Rough figures, taken from calculations and perturbed at random.

Approximate DFT-HSE06 (0/−) charge transition level above the VBM for the C_{S}–W_{Mo} complex in molybdenite (moly disulfide) (#194): about 0.5 eV.
Applied to the Au_{Si}–B_{Si} complex in Si (elemental silicon), approximate DFT-r2SCAN gives the (−/2−) charge transition level above the VBM as about 0.7 eV.
For a system consisting of Al0.25Ga0.75As on (001) GaAs with P substitution for As at the interface (1.56×10¹⁴ per cm²), the approximate DFT-r2SCAN interfacial segregation energy relative to bulk Al0.25Ga0.75As is -0.06 eV.
For largely disordered AlZn on amorphous HfO2 with 2 O/nm² between them (remark: a learned potential made the glass; doubtful), the p-type SBH expected from approximate r2SCAN with HSE06 band edges is about 4.50 eV.
The E_m (3D) that approximate DFT-r2SCAN assigns to N diffusing interstitially in 3C-carborundum (#216, +1 charge state, unpaired electrons: 2) (remark: If the spin changes on the way, to 0 unpaired electrons, the barrier in r2SCAN could be as low as 1.42 eV; If the spin changes on the way, to 0 unpaired electrons, the barrier in HSE06 could be as low as 1.19 eV) is about 2.85 eV.
Within approximate DFT-HSE06, the interfacial segregation energy relative to bulk In0.5Ga0.5P for In0.5Al0.5P on (001) In0.5Ga0.5P with Sb substitution for P at the interface (1.55×10¹⁴ per cm²) comes to -0.04 eV.
For Mg on Si's site next to interstitial F in 4H-SiC (P63mc), the (+/0) charge transition level above the VBM expected from approximate DFT-r2SCAN is 0.45 eV.
Approximate DFT-HSE06 puts the (2+/+) charge transition level above the VBM for F on O's site next to a vacancy of Sc in cubic Sc2O3 (Ia-3) (remark: the host may rearrange around F_O–v_Sc(+2); the host may rearrange around F_O–v_Sc(+1)) at 0.6 eV.
The approximate DFT-HSE06 prediction for the binding energy of the complex (> 0 is attractive) for neutral pair from neutral constituents of the Sn_{Ga}–Ti_{Ga} complex in β-gallium sesquioxide (#12) is about -0.6 eV.
For the metastable (2+/+) charge transition level below the CBM for N on Te's site next to P on Te's site in ZnTe (F-43m) (remark: the host may rearrange around N_Te–P_Te(+2); a lower state of N_Te–P_Te(+1) may be missing), the approximate DFT-HSE06 value is about 1.9 eV.
The approximate DFT-r2SCAN data give the energy of the highest-lying transition state in which the impurity atom moves for Ga migration by the vacancy mechanism in Ag (Fm-3m, fcc, on Ag's site, paired with a vacancy of Ag) as about 0.1 eV.
For reference, the approximate DFT-HSE06 binding energy of the complex (> 0 is attractive) for neutral pair from neutral constituents for the C_{Si}–Ge_{Si} complex in beta-trisilicon tetranitride is 0.33 eV.
